{"formula": "NaLi3Cu12O8", "sg": "R-3m", "case": "(0001) surface", "xc": "ML-r2SCAN+U", "E_vac − E_VBM [eV]": 4.29}
{"formula": "Ir₄Al₃B₄", "sg": "Immm", "case": "neutral Al-site vacancy, Al-rich conditions", "xc": "ML-r2SCAN meta-GGA", "formation energy E_f [eV]": 1.28}
{"formula": "NaBe₂BN₄", "sg": "I4̄2m", "case": "(102) face", "xc": "ML-r2SCAN+rVV10", "surface energy per unit area [J/m2]": 1.07}
{"formula": "Na4RaP2", "sg": "R-3m", "xc": "ML-HSE06 hybrid DFT", "predicted VBM–CBM gap [eV]": 1.38}